Machine-learning estimates, not calculations

Task: estimate the surrogate HSE06 hybrid DFT result for C on Ga's site next to Ga on O's site in beta-Ga2O3 (space group C2/m).
Answer: pairing energy for (C_Ga-Ga_O)^{0} from C_Ga^{+} + Ga_O^{-} (positive = bound) 2.9 eV